Machine-learning estimates, not calculations

According to ML-estimated r2SCAN+rVV10, In(110) on KLaTe2(0001) (remark: this method failed a lab check: work of separation) has an interface separation energy of 0.44 J/m².